Estimates from a network trained on simulations for possibly hypothetical materials (not simulated directly)

ML-r²SCAN run on Ba2Mn2Cu8AgAu3 (C2/m) finished: elastic constant C33 = 117 GPa
ML-r²SCAN run on orthorhombic Ca28In11 (Imm2, orthorhombic) finished: elastic constant C33 = 53 GPa
ML-r²SCAN run on Ca2CoNiGe2 (Pnma) finished: elastic constant C33 = 101 GPa
ML-r²SCAN run on triclinic Ba16Y2Ti3Ag8SnPt6 (P-1, triclinic) finished: elastic constant C33 = 42 GPa
ML-r²SCAN run on monoclinic Ca8In2Sn (C2/m, monoclinic) finished: elastic constant C33 = 51 GPa
ML-r²SCAN run on hexagonal HoLaSn (P63mc, hexagonal) finished: elastic constant C33 = 94 GPa
ML-r2SCAN+rVV10 run on tetragonal LaAcO2Te (I4mm, tetragonal) finished: elastic constant C33 = 92 GPa
ML-r²SCAN run on Ba2SnIrO6 (P21/c) finished: elastic constant C33 = 259 GPa
ML-r²SCAN run on hexagonal Si3MgPdPtGa3 (P-6, hexagonal) finished: elastic constant C33 = 162 GPa
ML-r²SCAN run on tetragonal NiCuIn4 (P4/mmm, tetragonal) finished: elastic constant C33 = 127 GPa
ML-r²SCAN run on Ca2PtRhO6 (C2/m) finished: elastic constant C33 = 334 GPa
ML-r²SCAN run on orthorhombic YPd4Pt (Cmmm, orthorhombic) finished: elastic constant C33 = 273 GPa
ML-r²SCAN run on hexagonal Zr28Ag8Pd5Pt27 (P-62m, hexagonal) finished: elastic constant C33 = 244 GPa
ML-r²SCAN run on Ag3RuPt2F15 (C2/c) finished: elastic constant C33 = 49 GPa
ML-r²SCAN run on orthorhombic Ta4Mn6VSi (Pmm2, orthorhombic) finished: elastic constant C33 = 350 GPa
ML-r2SCAN+U run on monoclinic NaCrW2O8 (C2/c, monoclinic) finished: elastic constant C33 = 216 GPa
ML-r²SCAN run on hexagonal Ti6IrP2 (P-62m, hexagonal) finished: elastic constant C33 = 231 GPa
ML-r²SCAN run on orthorhombic potassium cuprate(III) (Cmcm, orthorhombic) finished: elastic constant C33 = 184 GPa
ML-r2SCAN+rVV10 run on SrInP (Pnma) finished: elastic constant C33 = 81 GPa
ML-r²SCAN run on hexagonal MgTa6Sn (P-6m2, hexagonal) finished: elastic constant C33 = 274 GPa
ML-r²SCAN run on rhombohedral Ni3B2Rh (R-3m, rhombohedral) finished: elastic constant C33 = 379 GPa
ML-r²SCAN run on Nb3SnRu8 (Pmma) finished: elastic constant C33 = 426 GPa
ML-r²SCAN run on tetragonal calcium magnesium silicide (P4/nmm, tetragonal) finished: elastic constant C33 = 100 GPa
ML-r²SCAN run on tetragonal Rh3InAl2 (P4/mmm, tetragonal) finished: elastic constant C33 = 286 GPa
ML-r2SCAN+rVV10 run on orthorhombic Ba2BiInS5 (Pbca, orthorhombic) finished: elastic constant C33 = 67 GPa
ML-r2SCAN+rVV10 run on ReBr3 (R-3m) finished: elastic constant C33 = 21 GPa
ML-r²SCAN run on Ba2AuZn3Ga4 (P-4m2) finished: elastic constant C33 = 78 GPa
ML-r²SCAN run on tetragonal Ba2MgAg3Al4 (P-4m2, tetragonal) finished: elastic constant C33 = 65 GPa
ML-r²SCAN run on hexagonal Y4BAlSe2 (P-62m, hexagonal) finished: elastic constant C33 = 130 GPa
ML-r²SCAN run on tetragonal SrAu3Ge (I4mm, tetragonal) finished: elastic constant C33 = 117 GPa
ML-r²SCAN run on trigonal SrGaRu2O6 (P-31m, trigonal) finished: elastic constant C33 = 119 GPa
ML-r²SCAN run on HoCo2BP (P21/c) finished: elastic constant C33 = 306 GPa